Machine-learning estimates, not calculations

At the ML-predicted r2SCAN+rVV10 level, Pm-3m MgAu(110) on Pnma GdGaO3(100) (remark: this method failed a lab check: work of separation) shows a work of separation of 1.16 J/m².

According to ML-predicted r2SCAN+rVV10, P6_3/mcm Ti5Si3(10-10) covered by Fm-3m Th(100) has a work of separation of 2.83 J/m².

According to ML-predicted r2SCAN+rVV10, Fm-3m Ag(110) covered by P6_3/mmc CrSb(0001) has a work of separation of 2 J/m².

According to ML-predicted r2SCAN+rVV10, Fm-3m Rb2Se(110) covered by P6_3/mcm Zr5Ge3(10-10) (remark: this method failed a lab check: work of separation) has a work of separation of 1.04 J/m².

According to ML-predicted r2SCAN+rVV10, Fm-3m Au(111) on Cmce CoGe2(110) has a work of separation of 2.27 J/m².

At the ML-predicted r2SCAN+rVV10 level, P6_3/mmc Ti2GaN(0001) covered by P-6m2 WC(10-10) shows a work of separation of 6.48 J/m².

At the ML-predicted r2SCAN+rVV10 level, P6/mmm MgB2(10-11) on Fd-3m LiGa(111) shows a work of separation of 1.41 J/m².

According to ML-predicted r2SCAN+rVV10, Fm-3m AcH2(111) covered by Pm-3n Mo3Ge(111) has a work of separation of 2.68 J/m².

According to ML-predicted r2SCAN+rVV10, P4/nmm LaOCl(001) covered by Fm-3m NdTe(100) (remark: this method failed a lab check: work of separation) has a work of separation of 0.37 J/m².

According to ML-predicted r2SCAN+rVV10, R-3m HgIn(10-14) on R-3m Sb2Te2Se(0001) (remark: this method failed a lab check: work of separation) has a work of separation of 0.49 J/m².

At the ML-predicted r2SCAN+rVV10 level, I4/mmm Ba2HfS4(001) on P-3m1 MgBr2(0001) shows a work of separation of 0.26 J/m².

At the ML-predicted r2SCAN+rVV10 level, Pnma Co2Si(100) on Pbcn Mo2C(101) shows a work of separation of 5.25 J/m².